Estimates, from a fitted model

ML-estimated bulk modulus K [GPa]:
Zn0.8Ga0.2Cu is 115
Ba3Ir2Se7 (Ccce) is 50.1
K0.04Tl0.96Cu2Se2 is 39.5
Sc0.88Zr0.12F3.1 (Pm-3m) is 67
PI2.4Br0.6 is 8.6
Cu2W2O7 is 69
ScCo0.7Ni1.3SbO6 is 182
C(VO3)2 is 71
Ba6Na2Al2Ru2O17 is 98
LuAlS3 (R3c) is 76
Cs3V3BiCl21 is 11.8
V0.11Au0.89 is 153
Cu2SeS3 (Cc) is 75
Pr0.94Dy0.06Si is 77
Rb3HoMo3O12 is 32.9
Cd0.02Zn2.905Ca0.081Mg0.069Co1.9Si3O12 is 176